ML-r²SCAN with HSE06 band edges predicts that vanadium monoboride/germanium(111) (remark: this method failed a lab check) has an Ec − EF at the interface of 0.63 eV.
ML-r2SCAN predicts that In₂Rh₂ErBa (space group P4mm, tetragonal) has a ħω_p of 3.14 eV.